Estimates, from a fitted model

# ML-estimated cell parameter a [Å]; ML-estimated enthalpy of formation [eV/at.]; ML-estimated volume per atom V₀ [Å³]; ML-estimated Debye temperature [K]
Fm-3m Ba1.9Sr0.1MgMoO6 | 8.06 -2.91 13.18 470
LaNi4.72Al0.28 intermetallic (P6/mmm) | 5.212 -0.29 14.48 370
P4/mbm Sc2GaSi2Pd5 | 8.29 -0.91 15.43 300
potassium cobalt fluoride KCoF4 (P-6) | 7.13 -2.51 14.38 320
P63mc Rb6ZnSe4 | 10.60 -1.27 36.2 160
chromium tungsten sulfide Cr0.9947W0.0203S2 (P-3m1) | 3.284 -0.78 16.87 350
I4_1/amd YbH4O2 | 6.49 -1.35 9.47 350
manganese scandium silicide MnScSi (I4/mmm) | 4.691 -0.67 16.15 470